{"compound": "AgBa2Pb", "space_group": "P1, no. 1", "method": "ML-DFT-r2SCAN", "interband ε2 (0.75 eV)": 21.2}